Estimates from a network trained on simulations for known or invented materials.

ML-r2SCAN+U and HSE06 predicts that CuNiV2O7 [C2, monoclinic] has a largest piezoelectric shear constant d of 11.4 pC/N.
ML-r2SCAN+U predicts that LaMoSbO6 [Cc, monoclinic] (T = 300 K) has a lattice thermal conductivity at a crystallite size of 100 nm of 1.80 W/(m K).
ML-r²SCAN predicts that La2GaSc2 [C2/m, monoclinic] has a K/μ of 1.89.
ML-r²SCAN gives Zr3Fe2CoO [Fd-3m, cubic] a phonon contribution to the Helmholtz free energy (T = 200 K) of 23.7 meV per atom.